Estimated by a model fitted to DFT

When Pt(111) on IrO2(100) (rutile structure) is calculated with ML-r²SCAN+rVV10 (remark: this method has passed no lab check, and failed one on pairs that react), the interfacial cleavage energy is 2.5 J/m².